Cr3Ga3Cu4Ge2Te14 in R-3m; ML-r2SCAN+rVV10; width of the hyperbolic region 0.000 eV